{"formula": "a-Al₂O₃ with a GaIr metal gate", "xc": "ML-r2SCAN", "remark": "a learned potential made the glass; this method failed a lab check", "effective workfunction Φ_eff [eV]": 4.25}
{"formula": "a-HfSiO₄ with a W₃Be metal gate", "xc": "ML-r2SCAN", "remark": "a learned potential made the glass; this method failed a lab check", "effective workfunction Φ_eff [eV]": 4.19}